Estimates for ideal, clean interfaces

Crystal  Functional  Remark  Result
body-centered cubic Mo(110)/β-Mn-type Mo3Al2C(110) stack  surrogate r2SCAN+rVV10  -  work of separation per unit area 4.47 J/m²
Fm-3m Al(100) on R-3 CaSnF6(11-20)  surrogate r2SCAN+rVV10  this method failed a lab check: work of separation  work of separation per unit area 1.61 J/m²
P2/c YTaO4(001) on P63/mmc YCuO2(10-10)  surrogate r2SCAN+rVV10  -  work of separation per unit area 1.21 J/m²
cubic Laves phase LuIr2(110)/α-Al(111) stack  surrogate r2SCAN+rVV10  -  work of separation per unit area 4.15 J/m²
Fd-3m NdPt2(100) on Pm-3m ScRh3(100)  surrogate r2SCAN+rVV10  -  work of separation per unit area 4.07 J/m²
hexagonal La(0001)/CsCl-type HoRh(110) stack  surrogate r2SCAN+rVV10  -  work of separation per unit area 2.29 J/m²
I4/m Nb5Se4(110) on Pmmn Cu3Sn(001)  surrogate r2SCAN+rVV10  -  work of separation per unit area 1.12 J/m²
tetragonal Ta5Si3(101)/trigonal BaMg2Bi2(0001) stack  surrogate r2SCAN+rVV10  this method failed a lab check: work of separation  work of separation per unit area 1.86 J/m²
L-Mg2NF(001)/orthorhombic As2O5(100) stack  surrogate r2SCAN+rVV10  -  work of separation per unit area 1.99 J/m²
orthorhombic V6Si5(110)/rhombohedral KLaTe2(01-12) stack  surrogate r2SCAN+rVV10  this method failed a lab check: work of separation  work of separation per unit area 1.29 J/m²
Fd-3m ZrMo2(111) on Fm-3m K2S(111)  surrogate r2SCAN+rVV10  this method failed a lab check: work of separation  work of separation per unit area 1.31 J/m²
Fd-3m LaPt2(110) on Fm-3m CaF2(110)  surrogate r2SCAN+rVV10  this method failed a lab check: work of separation  work of separation per unit area 1.19 J/m²
hexagonal YCu5(0001)/D019 Ti3Al(0001) stack  surrogate r2SCAN+rVV10  -  work of separation per unit area 4.04 J/m²
orthorhombic NiSi(001)/monoclinic Ba3P14(010) stack  surrogate r2SCAN+rVV10  this method failed a lab check: work of separation  work of separation per unit area 1.1 J/m²
CdF2(110) (fluorite type) covered by V(110)  surrogate r2SCAN+rVV10  this method failed a lab check: a work of adhesion's change between two substrates  interface separation energy 2.8 J/m²
hexagonal ScTe(10-11)/hexagonal YB2(10-10) stack  surrogate r2SCAN+rVV10  -  work of separation per unit area 3.27 J/m²